Estimated by a model fitted to DFT

compound, theory, work of separation [J/m²]
Zr3Al3C5 (0001) [P6_3/mmc]/LaMg2 (111) [Fd-3m] stack, ML-estimated r²SCAN+rVV10, 2.1